Estimated by a model fitted to DFT

## diamond-cubic carbon in Fd-3m, Ti hopping between interstitial positions, 2+ charge state
ML-r²SCAN results
migration barrier: 1.96 eV

## zinc-blende boron monoarsenide in F-43m, Br hopping between interstitial positions, 1- charge state
surrogate HSE results
migration barrier: 1.6 eV

## zinc-blende ZnTe in F-43m, Au hopping between interstitial positions, 1- charge state
estimated HSE results
migration barrier: 0.81 eV

## fcc aluminium in Fm-3m, V_Al-mediated Cu_Al diffusion
ML-predicted r²SCAN results
migration barrier: 0.84 eV